Estimated by a model fitted to DFT

Compound; Theory; Remark; Ideal work of separation [J/m2]
Ir(111) on top of 4H-type SiC(101̄0); estimated r2SCAN+rVV10; this method failed its lab check; 3.5
Ca₂SnO₄(010) [Pbam] on SrY₂O₄(100) [Pnma]; estimated r2SCAN+rVV10; -; 1.8
SrGa₄(103) [I4/mmm] on Ba₂ZnBi₂(110) [Ibam]; estimated r2SCAN+rVV10; this method failed a lab check: work of separation; 0.9
B₁₃C₂(011̄2) [R3̄m] on Pd₇Se₂(101̄) [P2₁/c]; estimated r2SCAN+rVV10; -; 3.7
PtTe(0001) [R3̄m] on NiGe(101) [Pnma]; estimated r2SCAN+rVV10; -; 1.4
YScO₃(100) [Pnma] on TiO₂(112) [I4₁/amd]; estimated r2SCAN+rVV10; -; 1.8
Cr₃C₂(001) [Pnma] on LaSe(100) [Fm3̄m]; estimated r2SCAN+rVV10; -; 2.1
P42/mnm MoO2(100) on Pm-3m PaIr3(100); estimated r2SCAN+rVV10; -; 2.4
Mg(101̄1) [P6₃/mmc] on WC(101̄1) [P6̄m2]; estimated r2SCAN+rVV10; -; 2.5
Co(0001) on Mo-ended SrMoO3(001) (cubic perovskite structure); estimated r2SCAN+rVV10; this method has passed no lab check, and failed one on pairs that react; 2.5
R-3c IrF3(10-14) on P3121 AlAsO4(01-12); estimated r2SCAN+rVV10; -; 2
LaBi(100) [Fm3̄m] on Au(111) [Fm3̄m]; estimated r2SCAN+rVV10; -; 1.5
Fd-3m LuIr2(100) on Pm-3m BaZrO3(100); estimated r2SCAN+rVV10; this method failed a lab check: work of separation; 2
Pm(0001) [P6₃/mmc] on CuAl₂(110) [I4/mcm]; estimated r2SCAN+rVV10; -; 2.7
Au(110) [Fm3̄m] on PbClF(001) [P4/nmm]; estimated r2SCAN+rVV10; this method failed a lab check: work of separation; 0.5
Im-3m Nb(110) on C2/m Nb6C5(021); estimated r2SCAN+rVV10; -; 4.1
Ti₆Ge₅(110) [Ibam] on YMg(111) [Pm3̄m]; estimated r2SCAN+rVV10; -; 3.1
Ce(001) on top of WO₃(1̄01); estimated r2SCAN+rVV10; this method failed a lab check: a work of adhesion's change between two substrates; 2.1
Al₃Sc(111) on top of Pt-terminated PtCoO₂(0001); estimated r2SCAN+rVV10; this method has passed no lab check, and failed one on pairs that react; 5.9
SrNb₄O₆(001) [P4/mmm] on TmAu(110) [Pm3̄m]; estimated r2SCAN+rVV10; -; 1.8
CuAu₃(110) [Pm3̄m] on OsAl₂(110) [I4/mmm]; estimated r2SCAN+rVV10; this method failed a lab check: work of separation; 2.8
Zr(0001) on Ti-ended Ti2AlC(0001) (211 MAX structure); estimated r2SCAN+rVV10; this method has passed no lab check, and failed one on pairs that react; 4
PtCoO₂(011̄2) [R3̄m] on Pt₂Ge₃(100) [Pnma]; estimated r2SCAN+rVV10; -; 2.2
LaSF(001) [P4/nmm] on Rb₃AuO(100) [Pm3̄m]; estimated r2SCAN+rVV10; -; 0.5